an ML model of a dielectric-dependent hybrid with spin–orbit coupling gives Ba0.5Sr0.5TiO3/K0.5Ag0.5Ta0.75Sb0.25O3 on BaTiO3(001) (remark: this method failed a lab check) a conduction band offset ΔEc (positive if lower in the first layer) of 0.26 eV.